Estimates for ideal, clean interfaces

| formula | functional | remark | result |
|---|---|---|---|
| P63/mmc Pm(0001) on Fm-3m Ar(110) | ML-estimated r2SCAN+rVV10 | this method failed a lab check: work of separation | interface separation energy 0.25 J m⁻² |
| P4/mmm TiAl(101) on I4/m Ti5Se4(110) | ML-estimated r2SCAN+rVV10 | - | interface separation energy 1.73 J m⁻² |
| Co2Si(101)/Pd(100) | ML-estimated r2SCAN+rVV10 | - | interface separation energy 4.3 J m⁻² |
| CrCl3(0001)/InN(10-10) | ML-estimated r2SCAN+rVV10 | - | interface separation energy 0.37 J m⁻² |
| P-3m1 Ag2F(01-11) on I41/amd BaCu2O2(101) | ML-estimated r2SCAN+rVV10 | this method failed a lab check: work of separation | interface separation energy 0.93 J m⁻² |
| TiGa3(001)/Y3TaO7(010) | ML-estimated r2SCAN+rVV10 | this method failed a lab check: work of separation | interface separation energy 1.13 J m⁻² |
| RuO2(101)/tetragonal GeO2(110) | ML-estimated r2SCAN+rVV10 | this method failed a lab check: work of separation | interface separation energy 0.99 J m⁻² |
| P4/mbm Hf3Ge2(100) on Im-3m Mo(110) | ML-estimated r2SCAN+rVV10 | - | interface separation energy 3.99 J m⁻² |
| LaInO3(001)/InGaO3(0001) | ML-estimated r2SCAN+rVV10 | - | interface separation energy 2.16 J m⁻² |
| RbDyO2(0001)/AlN(0001)A | ML-estimated r2SCAN+rVV10 | - | interface separation energy 0.66 J m⁻² |
| PdHg(101)/Mo2GaC(10-12) | ML-estimated r2SCAN+rVV10 | - | interface separation energy 2.27 J m⁻² |
| Tl(10-10)/NiSi2(110) | ML-estimated r2SCAN+rVV10 | - | interface separation energy 1.06 J m⁻² |
| MgPd(100)/Bi2Te2S(0001) | ML-estimated r2SCAN+rVV10 | this method failed a lab check: work of separation | interface separation energy 1.21 J m⁻² |
| AgGaTe2(110)/RbTbS2(10-14) | ML-estimated r2SCAN+rVV10 | - | interface separation energy 0.44 J m⁻² |
| Zr(0001)/SiO2(100) (P41212) | ML-estimated r2SCAN+rVV10 | this method failed a lab check: work of separation | interface separation energy 2.98 J m⁻² |
| Be(0001) on CoSi2(111) (fluorite structure) | ML-estimated r2SCAN+rVV10 | this method has passed no lab check, and failed one on pairs that react | work of interfacial separation per unit area 2.55 J m⁻² |
| Rb2Se(111)/MgO2H2(0001) | ML-estimated r2SCAN+rVV10 | - | interface separation energy 0.32 J m⁻² |
| Fm-3m RbCl(100) on Fm-3m BaSe(100) | ML-estimated r2SCAN+rVV10 | - | interface separation energy 0.55 J m⁻² |
| P-6m2 TaN(10-11) on Pnma SrNbO3(100) | ML-estimated r2SCAN+rVV10 | - | interface separation energy 3.25 J m⁻² |
| body-centered cubic W(111)/PtTe(0001) | ML-estimated r2SCAN+rVV10 | - | interface separation energy 2.15 J m⁻² |
| Pnma Co2Si(100) on I4/mcm Ni2B(211) | ML-estimated r2SCAN+rVV10 | - | interface separation energy 5.18 J m⁻² |
| Rb2S(110)/ZnTe(110) | ML-estimated r2SCAN+rVV10 | - | interface separation energy 0.48 J m⁻² |
| Sn(110)/Sr2NBr(10-14) | ML-estimated r2SCAN+rVV10 | this method failed a lab check: work of separation | interface separation energy 0.87 J m⁻² |
| Fm-3m ThN(100) on Im-3m W(110) | ML-estimated r2SCAN+rVV10 | - | interface separation energy 2.76 J m⁻² |